These calculated values have been blurred a little, so none is exact

| Compound | Space group | System | Functional | Remark | Result |
|---|---|---|---|---|---|
| c-boron monoarsenide | - | C_As-Va_B associate | approximate HSE06 hybrid DFT | - | E_CBM - E(−/2−) 0.93 eV |
| α-tin(II) oxide | P4/nmm | F_O-Va_Sn associate | approximate HSE06 hybrid DFT | - | binding energy Eb (positive if bound) for EF at midgap 0.64 eV |
| β-gallium sesquioxide | - | Fe_Ga-Mg_Ga associate | approximate HSE06 hybrid DFT | - | E(+/0) - E_VBM -0.18 eV |
| elemental silicon | - | Mn hopping between interstitial positions, q = 0, unpaired electrons: 3 | approximate r2SCAN meta-GGA | The lowest form's or the saddle's largest moves, in the smaller cell and then in HSE06, add up to over 0.8 Å, so HSE06's value is less sure | 3D migration barrier 0.71 eV |
| α-quartz germanium(IV) oxide | P3121 | diffusion of the Cl_O-Va_O complex, q = +3 | approximate r2SCAN meta-GGA | The guest and the vacancy have formal charges of one sign, so they may repel, and be kept together only by the definition | migration energy along [0 0 1] 2.92 eV |
| CuAu-I ordered InGaAs2 | P-4m2 | Sn_In-Sn_In associate, ordered alloy phase | approximate HSE06 hybrid DFT | Sn_In–Sn_In(+2) can rearrange into a lower defect | binding energy Eb (positive if bound) for (Sn_In-Sn_In)^{2+} formed from Sn_In^{+} + Sn_In^{+} -0.79 eV |
| ordered zinc blende SiGe | F-43m | Co hopping between interstitial positions, q = +1, unpaired electrons: 2 | approximate r2SCAN meta-GGA | - | 3D migration barrier 0.73 eV |
| monoclinic hafnium zirconate | Pc | Va_Hf-Va_O associate, ordered alloy phase | approximate HSE06 hybrid DFT | the host may rearrange around v_Hf–v_O(+1); the host may rearrange around v_Hf(-1); v_Hf can rearrange into a lower defect | binding energy Eb (positive if bound) for (Va_Hf-Va_O)^{+} formed from Va_Hf^{-} + Va_O^{2+} 2.44 eV |
| zircon-type hafnium(IV) silicate | I41/amd | B hopping between interstitial positions, q = +3 | approximate r2SCAN meta-GGA | - | migration energy along [0 0 1] 0.68 eV |
| wurtzite GaN | P63mc | O on N's site next to interstitial N | approximate HSE06 hybrid DFT | - | binding energy Eb (positive if bound) for neutral pair from neutral constituents 2.23 eV |
| cubic boron nitride | F-43m | C_N-Va_B associate | approximate HSE06 hybrid DFT | C_N–v_B(+1) can rearrange into a lower defect; C_N–v_B can rearrange into a lower defect | E(+/0) - E_VBM 0.16 eV |
| 4H-carborundum | P63mc | pair made of F on the C site and vanadium on the Si site | approximate HSE06 hybrid DFT | - | binding energy Eb (positive if bound) for (F_C-vanadium_Si)^{3+} formed from F_C^{3+} + vanadium_Si^{0} 0.82 eV |